Formula	Theory	Remark	Work of separation [J/m²]
fcc Al (100)/cubic NdSe (100) junction	ML-r2SCAN+rVV10	this method failed a lab check	1.34
orthorhombic Ni₃B (001)/tetragonal BaTiO₃ (100) junction	ML-r2SCAN+rVV10	this method failed a lab check	2.08
Fm-3m Al(111) on Pnma Ir3Si4(100), fit 2	ML-r2SCAN+rVV10	this method failed a lab check	2.68
P4/mbm V3B2(201) on F-43m ZnTe(110)	ML-r2SCAN+rVV10	this method failed a lab check	1.66
orthorhombic MoO₃ (100)/orthorhombic ThS₂ (001) junction	ML-r2SCAN+rVV10	this method failed a lab check	0.64
tetragonal YSi₂ (001)/cubic ScF₃ (100) junction	ML-r2SCAN+rVV10	this method failed a lab check	0.47
P63mc CdSe(11-20) on P42/mnm SnO2(100)	ML-r2SCAN+rVV10	this method failed a lab check	0.61
hexagonal Zr (0001)/cubic AlP (110) junction	ML-r2SCAN+rVV10	this method failed a lab check	2.70
Pbam Bi2Al4O9(001) on P-62m CaAgAs(10-10)	ML-r2SCAN+rVV10	this method failed a lab check	1.12
P-6m2 LiPd(10-11) on F-43m GaSb(110)	ML-r2SCAN+rVV10	this method failed a lab check	1.70
trigonal Co₂AlSi₂ (112̄0)/hexagonal BN (0001) junction, lattice match 2	ML-r2SCAN+rVV10	this method failed a lab check	0.33
fluorite CaF₂ (110)/tetragonal Cu₂HgSiTe₄ (001) junction	ML-r2SCAN+rVV10	this method failed a lab check	0.36
tetragonal SrNb₄O₆ (001)/antifluorite Na₂Te (110) junction	ML-r2SCAN+rVV10	this method failed a lab check	0.64
cubic GaSb (110)/rhombohedral MoB₂ (101̄4) junction	ML-r2SCAN+rVV10	this method failed a lab check	1.62
cubic Ge (100)/rhombohedral NaYS₂ (101̄4) junction	ML-r2SCAN+rVV10	this method failed a lab check	0.75
hexagonal Ta₂AlC (0001)/tetragonal AcOCl (001) junction	ML-r2SCAN+rVV10	this method failed a lab check	0.83